README: all listed values are machine-learned estimates of what the stated method would give and should not be cited as calculations or measurements. Some random noise has been added.

What does ML-predicted HSE give for the sequential binding energy (energy with which the preformed neutral cluster holds one further neutral interstitial) of interstitial Fe added to a dopant-vacancy complex of composition Sb4V in Si? about 1.21 eV.
In this work, the segregation energy (minimum dopant energy over interface sites minus its energy within the semiconductor) for the Cr_i defect at the boundary between Si(111) and a film of TaB2 (remark: an idealized interface) at the ML-predicted r²SCAN level is about -2.1 eV.
If ML-predicted r²SCAN is used for Ni(111) on zircon-structured ZrSiO4(101) with Cl at 0.18 monolayer coverage between them (remark: not checked against measurements), the resulting work of separation (relaxed, with the impurity staying on whichever surface gives the lower energy) is about 0.2 J/m².
Evaluating the total neutral-cluster binding energy for a complex of one vacancy and two Zn and two Mg on adjoining lattice sites in diamond cubic elemental silicon (Fd-3m) with ML-predicted HSE gives 6.37 eV.
The value we adopt for the ML-predicted HSE pairing energy (energy cost of separating the pair) for neutral defects of F on S's site next to Sb on S's site in zinc-blende ZnS (F-43m) is 2.3 eV.
In the case of a substitutional Te atom located at the Si(111)/Pt2Ge boundary (remark: an idealized interface), the bulk-to-interface transfer energy (dopant energy at the best interface site minus that in the semiconductor) from ML-predicted r²SCAN is -1.59 eV.
For the binding energy (positive if they attract) (between neutral defects) of interstitial Zn next to a Be-on-Ge substitution (Znᵢ–Be_Ge) in zinc-blende Si₀.₅Ge₀.₅ (ordered alloy phase), ML-predicted HSE yields 1.6 eV.
This section concerns H_O–Nb_i in orthorhombic HfO2 (Pca2_1), whose binding energy (positive if they attract) (between neutral defects) in ML-predicted HSE is about 2.3 eV.
In this work, the binding energy (neutral pair from neutral constituents, > 0 is attractive) for Zn on B's site next to interstitial Li in BN (F-43m) at the ML-predicted HSE level is 4.8 eV.
What does ML-predicted HSE give for the binding energy (positive if they attract) (between neutral defects) of the Mn(i)–B(Al) center in wurtzite AlN (P6_3mc)? 2.0 eV.
Applied to the Ni2Si/SiGe(100) heterointerface hosting the Zn_Si substitutional defect (remark: an idealized interface), ML-predicted r²SCAN gives the segregation energy per dopant atom as about -0.79 eV.
For the Nb(110)-on-anti-CdI2-structured Ta2C(0001) interface carrying a sheet density of 1.3e15 Cl atoms per cm² (remark: not checked against measurements), the relaxed adhesion energy (work per area to split the interface, minimized over which surface keeps the impurity) at the ML-predicted r²SCAN level of theory is 1.71 J/m².
The binding energy (positive if they attract) (between neutral defects) that ML-predicted HSE assigns to Se(F)–Se(F) in calcium fluoride (Fm-3m, no. 225) is about 2.1 eV.
We report the ML-predicted HSE binding energy (positive if they attract) (between neutral defects) for a Ti interstitial defect neighboring substitutional H on the O site in wurtzite OZn (#186) as about 0.8 eV.
For a system consisting of a beryllium–zinc defect pair (BeSi–ZnSi) in diamond cubic Si (Fd-3m, cubic), the ML-predicted HSE pairing energy (neutral defects, energy released on pairing) is about 1.3 eV.
If ML-predicted HSE is used for a defect pair of a F substitutional on O and a vacant O site in tetragonal TiSrO3, the resulting Eb (neutral pair from neutral constituents, isolated defects minus complex) is -0.2 eV.
Our ML-predicted HSE estimate of the association energy for neutral defects (positive = bound) for the Zr_{i}-Sb_{C} associate in 4H-SiC (P63mc, #186) is 0.4 eV.
